# Estimates from a network trained on simulations for materials that may not exist

With ML-r²SCAN, we obtain for the (11-21) surface of LaIr3B2 (space group P6/mmm) a work function φ of 3.86 eV.
With an ML model of a dielectric-dependent hybrid with spin–orbit coupling, we obtain for the interface of β-AlIn0.5Ga0.5O3 with β-Al0.5In0.25Ga1.25O3 (substrate: β-Al0.25Ga1.75O3(001)) (remark: this method failed a lab check) an E_c(β-Al0.5In0.25Ga1.25O3) - E_c(β-AlIn0.5Ga0.5O3) of 0.09 eV.